Properties predicted by machine learning for possibly hypothetical materials.

With an ML model of a dielectric-dependent hybrid + SOC, we obtain for LaScO3/AgNbO3 on Ba0.5Sr0.5Zr0.25Hf0.75O3(001) (remark: this method failed a lab check) a conduction band offset E_c(AgNbO3) − E_c(LaScO3) of -3.05 eV.
With an ML model of a dielectric-dependent hybrid + SOC, we obtain for β-Al0.75In0.25GaO3/β-AlGaO3 grown on β-Al1.25Ga0.75O3(001) (remark: this method failed a lab check) a conduction band offset E_c(β-AlGaO3) − E_c(β-Al0.75In0.25GaO3) of 0.61 eV.
With ML-DD-RSH-CAM, we obtain for an interstitial H atom in monoclinic LaO4V (remark: further charges may be stable) a transition level ε(0/+) measured from the VBM of 3.55 eV.
Calculations on Cl2H2Ti (space group Immm) with ML-r2SCAN+rVV10 yield a κ_L (avg., isotopically pure, 300 K, r2SCAN-BTE) of 8.7 W/mK.
With ML-r2SCAN+rVV10 with HSE06 band edges, we obtain for Al5C3N(0001) [P63/mmc] covered by Nb3Ge(110) [Pm-3n] (remark: this method failed a lab check) an electron Schottky barrier of 0.57 eV.
Calculations on the (116) surface of SrIn2Ga2 (space group I4/mmm) with an ML model of the study of adsorption in HSE06+D4 (starting from r2SCAN's structures) yield an adsorption energy of hydrogen from HSE06 with the D4 dispersion correction of -0.20 eV.
With ML-r2SCAN+rVV10 with HSE06 band edges, we obtain for BiVO4(010) [C2/c] covered by LaMg2(110) [Fd-3m] (remark: this method failed a lab check) an electron Schottky barrier of 0.23 eV.
With ML-r2SCAN+rVV10, we obtain for the (31-1) surface of BaMgSn2Se6 (space group C2/m) a VBM depth below vacuum of 5.72 eV.